Surrogate-model predictions

monoclinic HfO2, O_i defect as a nearest neighbour of a single Li interstitial; surrogate HSE06; energy released by the reaction Li_i(+1) + O_i(+1) → Li_i–O_i(+2) -0.06 eV
β-Ga2O3, substitutional Ge on the Ga site paired with Se on the O sublattice at nearest-neighbour distance; ML-estimated HSE06; binding energy (positive if they attract) (Ge_Ga(+1) + Se_O(+4) → Ge_Ga–Se_O(+5)) -1.54 eV